Predictions of a model fitted to DFT for possibly hypothetical materials (not simulated directly):

IrTiZn [Pnma]
functional: ML-DFT-r2SCAN
bulk modulus B: 177 GPa

Zr3GeO8(001) on top of OsSb2(010)
functional: ML-r²SCAN+rVV10 with HSE06 band edges
ΔEv (Zr3GeO8 relative to OsSb2): -3.3 eV

Cr4Lu2O15 [P21/c]
functional: ML-DFT-HSE06
predicted band-gap energy: 3.5 eV

ordered Hf0.5Zr0.5Pd [Amm2]
functional: ML-DFT-r2SCAN
bulk modulus B: 153 GPa